Output of a DFT surrogate for possibly hypothetical materials.

tetragonal BaMg2RhZr (P4/mmm)
functional: ML-DFT-r2SCAN
elastic constant C12: 23 GPa

tetragonal BiPbTl2 (P4mm)
functional: ML-DFT-r2SCAN
elastic constant C12: 28 GPa

tetragonal AgAlGa2La (I-4m2)
functional: ML-DFT-r2SCAN
elastic constant C12: 42 GPa

rhombohedral B2Ca2PdSrZn6 (R-3m)
functional: ML-DFT-r2SCAN
elastic constant C12: 44 GPa

orthorhombic CoCuF4 (Cmmm)
functional: ML-r²SCAN+U
elastic constant C12: 34 GPa

orthorhombic Pu11Ru4Sn9 (Cmmm)
functional: ML-DFT-r2SCAN
elastic constant C12: 48 GPa

orthorhombic strontium dichloride (Pnma)
functional: ML-r²SCAN+rVV10
elastic constant C12: 26 GPa

cubic Cd10OS7Te2 (Pm-3m)
functional: ML-r²SCAN+rVV10 and r²SCAN
elastic constant C12: 58 GPa

tetragonal HfIn2Sc (P4/mmm)
functional: ML-DFT-r2SCAN
elastic constant C12: 54 GPa

orthorhombic Ag2InPt3Y3 (Amm2)
functional: ML-DFT-r2SCAN
elastic constant C12: 97 GPa

Ti5C4O2 (C2/m)
functional: ML-DFT-r2SCAN
elastic constant C12: 124 GPa

orthorhombic Ir2NiO5 (Cmcm)
functional: ML-r²SCAN+U
elastic constant C12: 136 GPa

orthorhombic B3Co10Mn5Ni12 (Cmmm)
functional: ML-DFT-r2SCAN
elastic constant C12: 154 GPa

trigonal Ag2CrGaO4 (P-3m1)
functional: ML-r²SCAN+U
elastic constant C12: 87 GPa

tetragonal Mg4Pt5Sc (P4/mmm)
functional: ML-DFT-r2SCAN
elastic constant C12: 104 GPa

tetragonal Cu2Ge2HfSc (I-4)
functional: ML-DFT-r2SCAN
elastic constant C12: 89 GPa

tetragonal AgY5Zn4 (P4/mmm)
functional: ML-DFT-r2SCAN
elastic constant C12: 49 GPa

triclinic BaGa2S6Si (P1)
functional: ML-DFT-r2SCAN
elastic constant C12: 22 GPa

rhombohedral InRu3Y2 (R-3m)
functional: ML-DFT-r2SCAN
elastic constant C12: 120 GPa

rhombohedral O4PdTi (R3)
functional: ML-DFT-r2SCAN
elastic constant C12: 164 GPa

orthorhombic CoSe2Y3 (Immm)
functional: ML-r²SCAN+rVV10
elastic constant C12: 32 GPa

orthorhombic Bi2Pd4Sb2Y3 (Pnnn)
functional: ML-DFT-r2SCAN
elastic constant C12: 70 GPa

rhombohedral AgAl3Ti2 (R-3m)
functional: ML-DFT-r2SCAN
elastic constant C12: 65 GPa

cubic caesium trifluoride (Im-3)
functional: ML-DFT-r2SCAN
elastic constant C12: 16 GPa